compound & symmetry & system & functional & remark & (+/0) charge transition level above the VBM [eV] \\
\hline
Y$_3$GaO$_6$ & Ia$\bar{3}$, cubic & Si replacing Ga ($\mathrm{Si_{Ga}}$) & ML-r2SCAN with HSE06 band edges & further charges may be stable & 3.55 \\
CoC$_6$N$_6$H$_3$ & P$\bar{3}$1m, trigonal & Mg replacing H ($\mathrm{Mg_{H}}$) & ML-r2SCAN with HSE06 band edges & further charges may be stable & 3.56 \\
Bi$_2$Sb$_6$Te$_3$S$_9$ & Pnnm, orthorhombic & antisite Te on the Bi sublattice ($\mathrm{Te_{Bi}}$) & ML-HSE06 & further charges may be stable & 0.89 \\
Ca$_2$ZrGa$_2$AuNO$_6$ & P$\bar{1}$, triclinic & antisite O on the N sublattice ($\mathrm{O_{N}}$) & ML-r2SCAN with HSE06 band edges & further charges may be stable & 2.00 \\
baghdadite (Ca$_3$ZrSi$_2$O$_9$) & - & Zn replacing Ca ($\mathrm{Zn_{Ca}}$) & ML-r2SCAN with HSE06 band edges & further charges may be stable & 1.07 \\
Ba2CaSi2O6 & R-3m & Ce on Si's site & ML-r2SCAN with HSE06 band edges & further charges may be stable & 0.78 \\
AgNbO4 & P-1 & Br on O's site & ML-DD-RSH-CAM & further charges may be stable & 1.46 \\
Pd$_2$O(CN$_2$) & Pccn, orthorhombic & antisite Pd on the N sublattice ($\mathrm{Pd_{N}}$) & ML-r2SCAN with HSE06 band edges & further charges may be stable & 0.67 \\